Output of a DFT surrogate for known or invented materials (not calculations):

[ML-r²SCAN] AlP₂O₆F in C2/c, No. 15: high-frequency dielectric constant = 2.4
[an ML model of a dielectric-dependent hybrid + SOC] BiInO₃/Y₀.₅La₀.₅ScO₃ interface, (001) orientation, at the in-plane lattice constant of KNbO₃ (remark: this method failed a lab check): Ev(BiInO₃) - Ev(La₀.₅Y₀.₅ScO₃) = 0.8 eV